According to ML-HSE06, amorphous Si84La16 oxide (remark: a learned potential made the glass) has an estimated band gap (tail states included) of 5.9 eV.